Output of a DFT surrogate for known or invented materials (not first-principles results)

ScSb3S6 (Pbam) / ML-r²SCAN / ion-clamped dielectric constant (r²SCAN): 9.1
Si/Al0.625Ga0.375As0.875Sb0.125 interface, pseudomorphic on Ge(001) / ML-HSE06 + SOC (remark: this method failed a lab check) / VBO (Si − Al0.625Ga0.375As0.875Sb0.125): 0.03 eV
amorphous germanium-arsenic-selenium-sulfur (33 at.% Ge, 25 at.% As, 15 at.% Se and 27 at.% S) / ML-r2SCAN+D3 (remark: a learned potential made the glass) / formation energy per atom (ΔEf): -0.09 eV/atom
rhombohedral NaYS2 (0001)/TiO2 (110) [P4_2/mnm] / ML-r2SCAN+rVV10 (remark: this method failed a lab check) / work of separation: 0.47 J/m^2
CoSi/a-HfSiO4 / ML-r²SCAN (remark: a learned potential made the glass; this method failed a lab check) / EWF: 4.51 eV
P63mc BeO(11-20) on P21/c La2SiO5(10-1) / ML-r2SCAN+rVV10 (remark: this method failed a lab check) / work of separation: 1.03 J/m^2
Ni3Nb on amorphous Al2O3 / ML-r²SCAN (remark: a learned potential made the glass; this method failed a lab check) / EWF: 4.26 eV
monoclinic MoSn2Cu2Hf2O13 (P2_1) / ML-r²SCAN / orientation-averaged linear expansion coefficient α(300 K): 6.1 ppm/°C